Estimates, from a fitted model

Columns: ML-estimated total thermal conductivity [W/m·K]; ML-estimated formation enthalpy [eV/atom]; ML-estimated Young's modulus E [GPa]; ML-estimated bulk modulus [GPa]
LaMnSnH3O6: 1.8, -2.0, 102, 88
Mn3NbF11: 1.6, -3.1, 66, 52
CsAg5S3 (P42/mnm, #136): 0.23, -0.39, 35.1, 40.3
FeAl2: 9, -0.30, 213, 134
LaTeF5: 1.0, -3.2, 55, 44.1
K0.15Tl2.85AsSe3: 0.32, -0.34, 14.9, 18.8
Ba6Ru2ON6: 1.4, -0.9, 67, 58
Zr1.12Ir0.9604Rh0.0196Sb0.9: 7.7, -1.0, 185, 158
Ba5MnH6O9: 1.4, -2.1, 57, 46.8
K2S3Pb3O9F2: 1.0, -1.7, 41.4, 32.8
CuSbSBr2: 0.78, -0.50, 36.8, 28.9
RbHoFe3Cu3S8: 1.9, -0.9, 58, 49.6
Si3PdP4: 9, -0.36, 139, 109
Nb2PdSe6: 5.5, -0.75, 54, 46.6
HfAg3AsSe5: 0.29, -0.51, 40.3, 44.0
CeFN: 5.9, -2.9, 159, 129